cubic Fr₂RuBr₆ (space group Fm3̄m) / ML-r2SCAN+rVV10 / effective mass (holes) 6.1 mₑ
monoclinic Ag₃ZrF₇ (space group Cm), Agᵢ center, optimal growth conditions for forming the defect / ML-r2SCAN with HSE06 band edges (remark: further charges may be stable) / formation energy with the Fermi level at midgap 0.42 eV